Estimated by a model fitted to DFT

The Nᵢ-Va_O associate in monoclinic hafnium oxide in P2₁/c, No. 14 was studied in ML-HSE06, where its binding energy (positive = bound) for (Va_O–Nᵢ)••• from Va_O•• + Nᵢ• equals 0.49 eV.
Within ML-estimated HSE06, the Oᵢ-Coᵢ associate in 4H-silicon carbide is found to have a binding energy (positive = bound) for (Coᵢ–Oᵢ)′ from Coᵢ• + Oᵢ′′ of 1.7 eV.